Approximate values from a learned model for known or invented materials (not simulated directly)

Within ML-DD-r2SCANH with spin-orbit coupling, Cd₂Cu₃Si₂AgTe₆S₂ [P1̄] is found to have an excess of the smallest direct bandgap over the fundamental bandgap at the DD-r2SCANH level of 0.013 eV.